{"formula": "Nb4Fe5Zn", "sg": "P4/mmm, #123", "xc": "ML-r2SCAN", "plasma frequency ωp [eV]": 2.92}
{"formula": "SrAl2Ag2F12", "sg": "C2, #5", "xc": "ML-r2SCAN", "static dielectric constant ε0": 8.1}